Estimated by a model fitted to DFT

Task: estimate the surrogate r2SCAN+rVV10 result for a B2 YAg(110)/tetragonal CoSn<sub>2</sub>(101) stack.
Answer: work of separation 2.14 J/m²

Task: estimate the surrogate r2SCAN+rVV10 result for a tetragonal Cr<sub>5</sub>B<sub>3</sub>(001)/CsCl-type TbZn(100) stack.
Answer: work of separation 4.28 J/m²

Q: What does surrogate r2SCAN+rVV10 give for Fddd TiGe2(111) on Pm-3m BaSnO3(100) (remark: this method failed a lab check: work of separation)?
A: The work of separation is 1.32 J/m².

Q: What does surrogate r2SCAN+rVV10 give for an orthorhombic Cu<sub>3</sub>Sn(021)/cubic SrS(100) stack (remark: this method failed a lab check: work of separation)?
A: The work of separation is 0.88 J/m².

Q: What does surrogate r2SCAN+rVV10 give for a cubic TiN(100)/cubic Fe(111) stack?
A: The work of separation is 3.05 J/m².

Q: What does surrogate r2SCAN+rVV10 give for a cubic SnF<sub>3</sub>(100)/tetragonal BaZrN<sub>2</sub>(001) stack?
A: The work of separation is 0.74 J/m².

Q: What does surrogate r2SCAN+rVV10 give for Pmmn Cu3Al(100) on R-3m RbLaS2(0001) (remark: this method failed a lab check: work of separation)?
A: The work of separation is 0.32 J/m².

Q: What does surrogate r2SCAN+rVV10 give for a fcc Rh(111)/rhombohedral BaGeF<sub>6</sub>(10-10) stack (remark: this method failed a lab check: work of separation)?
A: The work of separation is 0.34 J/m².

Task: estimate the surrogate r2SCAN+rVV10 result for a cubic MgAg(110)/rhombohedral Al<sub>2</sub>O<sub>3</sub>(0001) stack (remark: this method failed a lab check: work of separation).
Answer: work of separation 1.55 J/m²

Q: What does surrogate r2SCAN+rVV10 give for a hexagonal Hf(0001)/cubic Mo<sub>3</sub>Ga(110) stack?
A: The work of separation is 4.56 J/m².

Q: What does surrogate r2SCAN+rVV10 give for a pyrite-type PdSb<sub>2</sub>(100)/PbFCl-type LaSF(001) stack (remark: this method failed a lab check: work of separation)?
A: The work of separation is 0.47 J/m².

Task: estimate the surrogate r2SCAN+rVV10 result for a monoclinic In<sub>2</sub>Ge<sub>2</sub>O<sub>7</sub>(110)/orthorhombic SrZnO<sub>2</sub>(100) stack.
Answer: work of separation 1.21 J/m²

Q: What does surrogate r2SCAN+rVV10 give for a tetragonal CdSnP<sub>2</sub>(110)/cubic CdS(110) stack?
A: The work of separation is 1.3 J/m².

Q: What does surrogate r2SCAN+rVV10 give for a fcc Pb(110)/TiSi<sub>2</sub>(010) (Fddd) stack?
A: The work of separation is 1.47 J/m².

Q: What does surrogate r2SCAN+rVV10 give for a tetragonal HfH<sub>2</sub>(101)/orthorhombic Sr<sub>2</sub>PdO<sub>3</sub>(001) stack (remark: this method failed a lab check: work of separation)?
A: The work of separation is 0.9 J/m².

Q: What does surrogate r2SCAN+rVV10 give for a cubic NaCl(100)/orthorhombic SrSnO<sub>3</sub>(101) stack?
A: The work of separation is 1.12 J/m².

Q: What does surrogate r2SCAN+rVV10 give for TiN(001) on NaF(001) (rock salt structure) (remark: this method failed a lab check: a work of adhesion's change between two substrates)?
A: The work of separation is 0.4 J/m².

Task: estimate the surrogate r2SCAN+rVV10 result for a cubic YPt<sub>3</sub>(111)/orthorhombic Pd<sub>2</sub>B(101) stack.
Answer: work of separation 3.38 J/m²

Task: estimate the surrogate r2SCAN+rVV10 result for P-421c Pd4S(100) on P21/c LaTaO4(100) (remark: this method failed a lab check: work of separation).
Answer: work of separation 1.18 J/m²

Task: estimate the surrogate r2SCAN+rVV10 result for P4/nmm TaMoN(001) on Pbcn FeAl3Si2(100).
Answer: work of separation 1.54 J/m²

Q: What does surrogate r2SCAN+rVV10 give for a cubic ScAl<sub>3</sub>(110)/hexagonal Zr<sub>5</sub>Ge<sub>3</sub>(10-10) stack?
A: The work of separation is 3.19 J/m².

Q: What does surrogate r2SCAN+rVV10 give for a palmierite-type Ba<sub>3</sub>V<sub>2</sub>O<sub>8</sub>(01-15)/antifluorite Li<sub>2</sub>O(111) stack?
A: The work of separation is 0.58 J/m².

Task: estimate the surrogate r2SCAN+rVV10 result for R-3m Y2C(10-14) on P6/mmm LaZn5(10-10).
Answer: work of separation 2.15 J/m²

Task: estimate the surrogate r2SCAN+rVV10 result for Ni(001) on W2B(101) (CuAl2 structure) (remark: this method has passed no lab check, and failed one on pairs that react).
Answer: work of separation 5.01 J/m²

Task: estimate the surrogate r2SCAN+rVV10 result for an orthorhombic NiSi(011)/orthorhombic TiGe<sub>2</sub>(111) stack.
Answer: work of separation 2.42 J/m²

Task: estimate the surrogate r2SCAN+rVV10 result for a hexagonal SrAs(10-10)/orthorhombic In<sub>4</sub>Se<sub>3</sub>(010) stack.
Answer: work of separation 0.61 J/m²

Task: estimate the surrogate r2SCAN+rVV10 result for Pm-3n Cr3Si(100) on Pm-3m TbZn(100).
Answer: work of separation 3.57 J/m²

Task: estimate the surrogate r2SCAN+rVV10 result for Fm-3m Rh(110) on Pnma GaO2H(100) (remark: this method failed a lab check: work of separation).
Answer: work of separation 0.85 J/m²

Q: What does surrogate r2SCAN+rVV10 give for Pt(111) on Mo2C(101) (ζ-Fe2N structure) (remark: this method has passed no lab check, and failed one on pairs that react)?
A: The work of separation is 4.14 J/m².

Task: estimate the surrogate r2SCAN+rVV10 result for a hexagonal LaCu<sub>2</sub>(0001)/hexagonal SrPd<sub>5</sub>(10-10) stack.
Answer: work of separation 3.74 J/m²

Task: estimate the surrogate r2SCAN+rVV10 result for an orthorhombic Pd<sub>3</sub>Te<sub>2</sub>(010)/fcc Au(111) stack.
Answer: work of separation 1.82 J/m²

Q: What does surrogate r2SCAN+rVV10 give for a tetragonal YPO<sub>4</sub>(100)/trigonal CaZn<sub>2</sub>As<sub>2</sub>(0001) stack?
A: The work of separation is 0.6 J/m².